Output of a DFT surrogate for possibly hypothetical materials (not simulated directly)

intermetallic TbPd₃Au₂ (Cmmm), (130) face
functional: ML-r²SCAN
vacuum work function: 4.28 eV

amorphous Ni1O0.86N0.1 on Si
functional: ML-r2SCAN with hybrid band edges
remark: a learned potential made the glass; this method failed a lab check
conduction band offset (Ni₁O₀.₈₆N₀.₁ relative to Si): 1.05 eV

Sr in contact with Ga₂AsP(001)
functional: ML-r²SCAN
γ_int: -2.39 J m-2

KAlP₂S₇ (C2)
functional: ML-r²SCAN
optical permittivity ε_opt: 4.42

amorphous silicon-arsenic-sulfur (9 at.% Si, 40 at.% As and 51 at.% S)
functional: ML-r2SCAN+D3
remark: a learned potential made the glass
formation energy: -0.19 eV atom⁻¹

intermetallic MgCdIn₂ (I4/mmm), V_In×, In-rich
functional: ML-r²SCAN
E_form: 0.22 eV

Sc (scandium) (R3̄m), Cu at infinite dilution
functional: ML-r2SCAN+rVV10
solution energy referenced to the solute's elemental chemical potential: 0.31 eV

Pm-3m SrTl(110) on P63mc ZnO(11-20)
functional: ML-r2SCAN+rVV10 with HSE06 band edges
remark: this method failed a lab check
Schottky barrier Φ_n: -0.05 eV

intermetallic Y₈Ir (P6̄2m)
functional: ML-r²SCAN
bulk elastic modulus: 47.4 GPa

Ta₂Ni in contact with Ga₂AsP(110)
functional: ML-r²SCAN
γ_int: 0.73 J m-2

intermetallic SnZn (C2/m), (101̄) face
functional: ML-r²SCAN
vacuum work function: 4.26 eV

Ba2Te3 (P-1), (10-1) surface, from the bulk band edges
functional: ML-r²SCAN
ionisation energy: 4.44 eV

Gd2CoAl4Ge2 (I4/mmm)
functional: ML-r²SCAN
formation energy from the elements: -0.67 eV atom⁻¹

intermetallic HfBe₉Zn₉Ni₆ (Pmmm)
functional: ML-r²SCAN
remark: without LO-TO splitting
highest-frequency Γ mode without LO–TO splitting: 593 cm⁻¹

AlCa on amorphous HfO2
functional: ML-r²SCAN
remark: a learned potential made the glass; this method failed a lab check
eWF: 3.23 eV

CdBa3SiO6 (R-3c)
functional: ML-r²SCAN
formation energy from the elements: -2.70 eV atom⁻¹